Estimates, from a fitted model

For each compound: ML-estimated E_g [eV]; ML-estimated θ_D [K]; ML-estimated Young's modulus [GPa]; ML-estimated volume per atom V₀ [Å³ per atom]
CoO1.98S0.02, 1.21, 410, 94, 10.4
Mg0.54Zn0.46O, 4.77, 600, 189, 10.5
La3RbSiS7, 3.20, 270, 65, 25
Ru0.9Ir0.1Sb2, 0.34, 330, 190, 21
EuMg0.2Mn1.8As2, 0.79, 260, 83, 23
Ca3Si0.38Ge0.62O, 0.81, 440, 107, 21
Sc0.59V0.41N0.81O0.16, 0.76, 640, 300, 10.7
InSb0.91As0.09, 0.15, 210, 56, 34
Gd0.04SbY0.96Pb2O6, 2.82, 340, 145, 14.4
Rb2ZrCl4Br1.8I0.2 (Fm-3m, no. 225), 3.43, 160, 20.5, 31
In1.6Se2.7Cu0.4, 1.10, 200, 45.5, 27
Eu3K2Si2O8, 2.59, 360, 101, 15.3
Na10N3Br (P-6m2, no. 187), 1.53, 310, 35.5, 22
In7SiAg3Se14, 1.45, 180, 40.4, 27
LaTlSe2, 1.88, 170, 51, 31
Li2Hg3I8, 2.56, 100, 16.9, 37
CsInO2, 3.49, 250, 69, 19.8
Cd0.9Sr0.1Se, 1.88, 180, 40.0, 28
BaSn2PdO6, 1.94, 390, 160, 13.4
LiAg3TiSe4, 1.71, 170, 31.7, 24
GaN0.94As0.06, 2.70, 600, 264, 11.9
Cd0.75In0.63Al1.47Ag0.2Te4, 1.48, 180, 39.9, 32
La0.94Nd0.06CrO3, 3.01, 520, 240, 11.8
DyFeTe3, 0.16, 180, 58, 26
BiAsSeS3.8O0.2 (P21/c, no. 14), 1.49, 180, 29.9, 25
GeS0.2Se0.8, 1.25, 230, 48.4, 22
Na5Ni0.95Fe0.05O4, 1.10, 400, 66, 13.6
RbZn4Al5Te12, 2.29, 190, 40.7, 31
Ga1.9Hf0.1O3, 5.07, 540, 216, 10.6
Tb0.2Dy0.8AgOS, 2.51, 270, 101, 17.2
Ba2BSbSe5, 1.90, 170, 36.1, 29
CsDyO2, 4.58, 300, 120, 18.6